Surrogate-model predictions

Calculations on the Cu_Ga substitutional defect and Sr occupying one Ga site side by side in zinc-blende GaAs with ML-predicted HSE06 yield a binding energy (positive if they attract) (Cu_Ga(-2) + Sr_Ga(-1) → Cu_Ga–Sr_Ga(-3)) of -0.41 eV.
Calculations on a complex of a single Mn interstitial and the Na_i defect at nearest-neighbour separation in diamond cubic Si [Fd-3m] with estimated HSE06 yield an energy lowering upon pairing, Mn_i(0) + Na_i(+1) → Mn_i–Na_i(+1) of 0.26 eV.
Calculations on a Ba_Al substitution next to Be at an Al site in wurtzite AlN [P63mc] with ML-estimated HSE06 yield an energy released by the reaction Ba_Al(-1) + Be_Al(-1) → Ba_Al–Be_Al(-2) of -0.02 eV.
With estimated HSE06, we obtain for the nearest-neighbour configuration of one Be atom in place of a host Zn atom and the V_Te defect in sphalerite ZnTe a Fermi-level-dependent binding energy at the valence band's top of 0.09 eV.
With surrogate HSE06, we obtain for a complex of a single Li atom replacing Ga and a single Cu interstitial at nearest-neighbour separation in monoclinic Ga2O3 a charge-neutral pair binding energy of 5.99 eV.
With ML-HSE06, we obtain for a complex of substitutional As on the O site and Te at a site normally held by O at nearest-neighbour separation in bixbyite In2O3 an energy lowering upon pairing, As_O(+5) + Te_O(+2) → As_O–Te_O(+7) of -1.42 eV.
Calculations on a complex of Y occupying one Al site and a vacancy left by a missing Al atom at nearest-neighbour separation in θ-Al2O3 with ML-HSE06 yield a binding energy with the Fermi level at mid-gap of 0.45 eV.
Calculations on a missing Ga atom next to a Li interstitial in wurtzite GaN with ML-HSE06 yield a binding energy (positive if they attract) (v_Ga(0) + Li_i(+1) → v_Ga–Li_i(+1)) of 1.09 eV.
Calculations on the Cd_Hf-Ti_Hf pair in m-HfO2 with ML-HSE06 yield a binding energy of the complex formed via Cd_Hf(-1) + Ti_Hf(0) → Cd_Hf–Ti_Hf(-1) of 0.3 eV.
Calculations on a complex of substitutional Cl on the Se sublattice and a C interstitial in bulk 2H-WSe2 with ML-estimated HSE06 yield a fixed-charge binding energy (q = +3) of -0.59 eV.
Calculations on Mg on La's site next to a vacancy of O in hexagonal La2O3 [P-3m1] with ML-estimated HSE06 yield a neutral complex dissociation energy of 3.73 eV.
With surrogate HSE06, we obtain for As on Si's site next to Li on Si's site in β-Si3N4 a Fermi-level-dependent binding energy at the valence band's top of 0.43 eV.
With ML-HSE06, we obtain for a complex of interstitial F and F occupying one As site at nearest-neighbour separation in cubic AlAs a binding energy (positive if they attract) (F_As(+2) + F_i(-1) → F_As–F_i(+1)) of 2.46 eV.
Calculations on Fe on Ga's site next to interstitial Li in zinc-blende GaSb with surrogate HSE06 yield an energy released by the reaction Fe_Ga(-1) + Li_i(+1) → Fe_Ga–Li_i(0) of 0.38 eV.
With estimated HSE06, we obtain for Mo on Sr's site next to Zr on Ti's site in tetragonal SrTiO3 a neutral binding energy of 0.03 eV.
With estimated HSE06, we obtain for a complex of interstitial F and a Mn atom at an interstitial site in 4H-SiC a Fermi-level-dependent binding energy at the valence band's top of 0.16 eV.
With ML-estimated HSE06, we obtain for titanium at a tin site beside carbon at an oxygen site in tetragonal rutile SnO2 a binding energy (positive if they attract) (C_O(+2) + Ti_Sn(0) → C_O–Ti_Sn(+2)) of 0.7 eV.
With estimated HSE06, we obtain for W substituting for Zr as a nearest neighbour of P on the Zr sublattice in monoclinic ZrO2 a binding energy of the pair in charge state -1 of 0.26 eV.
Calculations on the F_O-Si_Ti pair in anatase TiO2 with estimated HSE06 yield a binding energy at E_F = the host's own trapped hole's level of -0.01 eV.
With ML-predicted HSE06, we obtain for the nearest-neighbour configuration of the Cd-on-Zn substitution and one Na atom in place of a host Zn atom in wurtzite ZnO a E_B (neutral) of 0.87 eV.
With ML-estimated HSE06, we obtain for a C_O substitution next to In at a Zr site in zircon (ZrSiO4) a reaction energy gain for C_O(0) + In_Zr(-1) → C_O–In_Zr(-1) of 0.29 eV.
With ML-predicted HSE06, we obtain for a nearest-neighbor pair of Ga at a P site and B in place of one In atom in zinc-blende InP [F-43m] a binding energy of the pair in charge state +2 of 0.94 eV.
Calculations on a complex of In on the Zr site and P at a Hf site in HfZrO4 [Pc] (an ordered alloy) with surrogate HSE06 yield a binding energy (positive if they attract) (In_Zr(-1) + P_Hf(+1) → In_Zr–P_Hf(0)) of 0.44 eV.
Calculations on a complex of B in place of one Mo atom and Li at a Mo site in bulk 2H-MoS2 with ML-predicted HSE06 yield a pair binding energy (B_Mo(-1) + Li_Mo(-1) → B_Mo–Li_Mo(-2)) of 0.82 eV.